# ML estimates for materials that may not exist (not calculations)

crystal, space group, method, result
AuRu2O6, C2/m, ML-r2SCAN, energetic preference for ferromagnetism over the lowest-lying alternative ordering -64 meV per magnetic atom
La6Lu2Mg11V6Pb2, "Cmmm, #65", ML-r2SCAN, CIE L* 80.4